Estimates for ideal, clean interfaces

ML-r2SCAN+rVV10 predicts that rhombohedral Bi₄Se₃(0001) covered by tetragonal Zr₅Te₄(110) has a W_sep of 0.69 J m-2.
ML-r2SCAN+rVV10 predicts that cubic YNiBi(110) covered by rhombohedral Ba₃As₂O₈(011̄2) has a W_sep of 0.78 J m-2.
ML-r2SCAN+rVV10 predicts that tetragonal ZrO₂(100) covered by tetragonal Ca₂ZnN₂(001) has a W_sep of 2.06 J m-2.
ML-r2SCAN+rVV10 gives Pm-3m KHgF3(100) on R-3 CrBr3(0001) a W_sep of 0.3 J m-2.